Machine-learning estimates, not calculations

According to ML-predicted r2SCAN+rVV10, the tetragonal Ta2B(211)/cubic CaSe(100) interface (remark: this method failed a lab check: work of separation) has a work of separation of 1.4 J m⁻².
At the ML-predicted r2SCAN+rVV10 level, the tetragonal SrS2(001)/cubic MnO(100) interface shows a work of separation of 0.7 J m⁻².
At the ML-predicted r2SCAN+rVV10 level, the cubic Fe(110)/tetragonal AlGaAs2(100) [zincblende (110)] interface (remark: this method failed a lab check: work of separation) shows a work of separation of 2.5 J m⁻².
At the ML-predicted r2SCAN+rVV10 level, the cubic HoRh(110)/tetragonal Sn(101) interface shows a work of separation of 2.3 J m⁻².